Estimates for ideal, clean interfaces

Pm-3n V3Ge(110) on P4mm PbTiO3(100); surrogate r²SCAN+rVV10 (remark: this method failed a lab check: work of separation); work of separation 3.28 J/m²
TiH$_{2}$(101)/KNO$_{3}$(11$\bar{2}$0) interface; surrogate r²SCAN+rVV10 (remark: this method failed a lab check: work of separation); work of separation 0.87 J/m²